Formula	Space group	Case	Theory	Remark	Result
Mg4Zn3	P6/mmm	-	ML-HSE	-	predicted band gap 0.0 eV
BaCd₂O₄Sr	P4/mmm	-	ML-r2SCAN0	without LO-TO splitting	top optical phonon 506 cm-1
Ba₂Ni₃O₂₄P₆Pb₄	P2	-	ML-r2SCAN+U and HSE06	-	static permittivity 15
Cu7Si	Fm-3m	(111) surface	ML-r²SCAN	-	work function 4.9 eV
a-P₀.₈Ga₀.₂O₂.₃/4H-SiC	-	-	ML-r2SCAN with hybrid band edges	a learned potential made the glass; this method failed a lab check	electron barrier 3.9 eV
Zr₂Si(101) [I4/mcm]/CaMg₂As₂(0001) [P-3m1] stack	-	-	ML-r2SCAN+rVV10 with HSE06 band edges	this method failed a lab check	electron barrier 0.6 eV
Ir₈Ru	I4/mmm	(105)-oriented surface	ML-r²SCAN	-	adsorption energy of H by r2SCAN -0.6 eV
N₈Re₂Zn₅	P-4	-	ML-r²SCAN	-	predicted band gap 1.3 eV